Crystal; Space group; System; Theory; Remark; Result
amorphous Mg74Si14Sr12 oxide; -; -; an ML model of a learned potential; -; density 3.17 g/cm³
Sb(0001)/SnO monolayer contact; -; -; ML-r2SCAN+rVV10; -; unrelaxed work of separation 0.24 J/m²
amorphous Si61Ta39 oxynitride with 12% N; -; -; ML-HSE06; a learned potential made the glass; predicted gap with tail states 3.91 eV
NpH3CPO5; P-1; -; ML-r2SCAN+rVV10; -; bulk modulus 28.6 GPa
C4H12Cl2TeS2; P-1; -; ML-r2SCAN+rVV10; -; mean electron effective mass 2.05 electron masses
K4NaZnSiAgTe10; P1; -; ML-r2SCAN+rVV10; -; mean lattice thermal conductivity with one isotope of each element at 300 K by the Boltzmann equation in r2SCAN 0.266 W/(m K)
CsHoCdTe3; Cmcm; antisite cesium on the cadmium sublattice; ML-HSE06; "further charges may be stable; 4f levels left out"; transition level above valence band (+1/0) 0.43 eV
amorphous SiO2 covered by La3Ni; -; -; ML-r2SCAN; a learned potential made the glass; unrelaxed work of separation 2.78 J/m²
Fm-3m BaO(100) on P63/mmc V2GaC(0001); -; -; ML-r2SCAN+rVV10; this method failed a lab check; work of separation 1.64 J/m²
K3Au4; Cmcm; -; ML-PBEsol; -; shear modulus 14.0 GPa
CuPtLa; Pnma; -; ML-r2SCAN; -; predicted band gap 0.00 eV
Bi2Te3(0001) deposited on Ti3B4(001), lattice match 2; -; -; ML-r2SCAN+rVV10; this method failed a lab check; work of separation 1.85 J/m²
amorphous Si15Se74S11 (at.%); -; -; ML-r2SCAN+D3; a learned potential made the glass; formation energy -0.14 eV/atom
Ce4Ga6CuSi2Sn3; C2; -; ML-PBEsol; -; formation energy -0.49 eV per atom
amorphous SiO2–ZnO–GeO2 (93 mol% SiO2, 4 mol% ZnO, 3 mol% GeO2); -; -; ML-r2SCAN; a learned potential made the glass; static dielectric constant 3.98
amorphous ZrO2 covered by Sr3Hf, interfacial oxygen 2 nm⁻²; -; -; ML-r2SCAN; a learned potential made the glass; unrelaxed work of separation 3.57 J/m²